Estimates for ideal, clean interfaces

- SrSn(001) [Cmcm] grown on ScSi(001) [Cmcm]: ML-r²SCAN+rVV10 interfacial work of separation 1.02 J/m²
- OsSi(110) [P2$_1$3] grown on Ge(110) [Fd$\bar{3}$m]: ML-r²SCAN+rVV10 interfacial work of separation 2.6 J/m²
- CuAl(001) [C2/m] grown on CdS(110) [F$\bar{4}$3m]: ML-r²SCAN+rVV10 (remark: this method failed a lab check: work of separation) interfacial work of separation 1.49 J/m²
- P-6m2 MoP(0001) on P4/mmm MnPt(101): ML-r²SCAN+rVV10 interfacial work of separation 4.29 J/m²
- NiB(110) [Cmcm] grown on Y$_6$WO$_{12}$(10$\bar{1}$1) [R$\bar{3}$]: ML-r²SCAN+rVV10 (remark: this method failed a lab check: work of separation) interfacial work of separation 1.47 J/m²
- TbMg(111) [Pm$\bar{3}$m] grown on SrAl$_4$O$_7$(100) [C2/c]: ML-r²SCAN+rVV10 (remark: this method failed a lab check: work of separation) interfacial work of separation 1.8 J/m²
- Pr$_2$O$_2$Te(103) [I4/mmm] grown on BaZnOS(010) [Cmcm]: ML-r²SCAN+rVV10 interfacial work of separation 0.69 J/m²
- LaRh(010) [Cmcm] grown on Ac(111) [Fm$\bar{3}$m]: ML-r²SCAN+rVV10 interfacial work of separation 1.41 J/m²
- VP(10$\bar{1}$0) [P6$_3$/mmc] grown on Tm(0001) [P6$_3$/mmc]: ML-r²SCAN+rVV10 interfacial work of separation 3.3 J/m²
- P63/mmc BN(0001) on P3121 B2O3(01-11): ML-r²SCAN+rVV10 interfacial work of separation 0.29 J/m²
- HoHg(111) [Pm$\bar{3}$m] grown on ZnSiO$_3$(100) [C2/c]: ML-r²SCAN+rVV10 (remark: this method failed a lab check: work of separation) interfacial work of separation 2.88 J/m²
- P63/mcm Ti5Si3(0001) on R-3m NaTmS2(0001): ML-r²SCAN+rVV10 (remark: this method failed a lab check: work of separation) interfacial work of separation 1.52 J/m²
- P63/mmc AuSn(10-11) on P63/mmc Os(0001): ML-r²SCAN+rVV10 interfacial work of separation 2.95 J/m²
- Al$_2$O$_3$(0001) [R$\bar{3}$c] grown on Bi$_2$Te$_2$S(0001) [R$\bar{3}$m]: ML-r²SCAN+rVV10 interfacial work of separation 0.37 J/m²
- TiGe$_2$(010) [Fddd] grown on Sb$_2$Te$_2$Se(0001) [R$\bar{3}$m]: ML-r²SCAN+rVV10 (remark: this method failed a lab check: work of separation) interfacial work of separation 0.46 J/m²
- Ca$_4$Sb$_2$O(001) [I4/mmm] grown on MgO(100) [Fm$\bar{3}$m]: ML-r²SCAN+rVV10 interfacial work of separation 0.48 J/m²